crystal, symmetry, system, method, remark, result
BaCrBPbS5, #36, -, ML-r2SCAN+rVV10, -, effective mass of electrons 1.59 mₑ
scandium oxyfluoride, #61, -, ML-r²SCAN, -, effective mass of electrons 5.0 mₑ
platinum tetrafluoride, #43, Pt_i, ML-HSE, further charges may be stable, ε(+/0) − Ev 2.00 eV
RaPdO2, Cmcm, -, ML-r²SCAN, -, hole effective mass 1.41 mₑ
Sr14Ti13O38H3(OH), #6, "Va_Ti^0, Ti-rich", ML-r2SCAN+U, -, E_f 1.82 eV
RbSr(NH2)3, C2/c, -, ML-r²SCAN, -, hole effective mass 3.15 mₑ
Ta-Si-Al-O glass (cation ratio Ta:Si:Al = 39:34:27), -, -, ML-r²SCAN, a learned potential made the glass, estimated bandgap energy with band tails included 3.74 eV
Rb2NaIrO4, #10, -, ML-r²SCAN, -, ΔEf -1.34 eV per atom
LaPd4Te2, P42/mnm, (100) surface, ML-r²SCAN, -, work function Φ 3.43 eV
(1 0 1)-oriented ZrMo2B2 surface, #127, -, ML-r²SCAN, -, work function Φ 3.98 eV
Gd2AuSn6, Cmmm, -, ML-r²SCAN, -, bulk modulus B 65 GPa
c-BN (001) with a Nb3Au2 overlayer, -, -, ML-r2SCAN with HSE06 band edges, this method failed a lab check, electron injection barrier 3.36 eV
CsLi2BH4O5, #63, -, ML-r²SCAN, -, effective mass of electrons 0.52 mₑ
SrNb2O4, #57, Va_O, ML-r2SCAN with HSE06 band edges, further charges may be stable, ε(0/-) − Ev 1.32 eV
Sr3Ca2P3, #193, -, ML-r2SCAN+rVV10, -, ΔEf -1.22 eV per atom
NaSrSb, #216, -, ML-r2SCAN+rVV10, without LO-TO splitting, highest-frequency Γ mode without LO–TO splitting 146 cm^-1
TaSiN2, #194, -, ML-r²SCAN, -, bulk modulus B 274 GPa
Cs6K4Zn5Ge5, #190, -, ML-r²SCAN, -, ΔEf -0.19 eV per atom
BaMgZn, #189, -, ML-r²SCAN, -, bulk modulus B 24.0 GPa
Zr4AlGaW4C7, P-3m1, -, ML-GGA-PBEsol, -, bulk modulus B 244 GPa
YF3 (101) contacted by Hf2Ge (101), -, -, ML-r2SCAN+rVV10 with HSE06 band edges, this method failed a lab check, electron injection barrier 2.73 eV
Si28.9Ca10.7O44.1N16.3 glass, -, -, ML-r2SCAN with HSE06's shift, a learned potential made the glass; this method failed a lab check, estimated Tauc bandgap Eg 5.54 eV
Y3Al5O12 (110)/GeSb2Te4 (0001) interface, -, -, ML-r2SCAN+rVV10 with HSE06 band edges, -, valence band offset ΔEv (positive if lower in GeSb2Te4) -2.60 eV
"zirconium-antimony-selenium glass (35 at.% Zr, 44 at.% Sb and 21 at.% Se)", -, -, ML-r2SCAN+rVV10, a learned potential made the glass, formation energy per atom -0.58 eV per atom